Output of a DFT surrogate for materials that may not exist (not simulated directly):

Calculations on LiAs2AuSe6 in P1 with ML-r2SCAN+rVV10 yield a mean electron effective mass of 0.74 m_e.

With ML-r2SCAN+U, we obtain for MgCr2FeO6 in Pmm2 a mean electron effective mass of 6.3 m_e.

Calculations on CsRbKAuPb3Sn in Pmn2_1 with ML-r2SCAN+rVV10 yield a mean electron effective mass of 0.44 m_e.

With ML-r2SCAN+rVV10, we obtain for C10H14Cl2N2O2Pd in P-1 a mean electron effective mass of 8.9 m_e.

With ML-DFT-r2SCAN, we obtain for Sr3ZnB5O10(PO4) in Pmn21 a mean electron effective mass of 0.60 m_e.

Calculations on Sr6AsN2I3 in C2/m with ML-r2SCAN+rVV10 yield a mean electron effective mass of 0.54 m_e.

Calculations on SrLaInS4 in P2_1/m with ML-r2SCAN+rVV10 yield a mean electron effective mass of 0.64 m_e.

Calculations on Ba3Y2MoO9 in P-3m1 with ML-DFT-r2SCAN yield a mean electron effective mass of 1.45 m_e.

With ML-DFT-r2SCAN, we obtain for K3SrHg2F9 in P-3m1 a mean electron effective mass of 0.58 m_e.

Calculations on Ba4HfTi2O10 in I4/mmm with ML-r2SCAN+rVV10, without spin-orbit coupling, over all directions yield a mean electron effective mass of 0.74 m_e.

With ML-DFT-r2SCAN, we obtain for LuZn2GaO5 in Pca21 a mean electron effective mass of 0.32 m_e.

With ML-DFT-r2SCAN, we obtain for LaLuIrO6 in P-31c a mean electron effective mass of 2.9 m_e.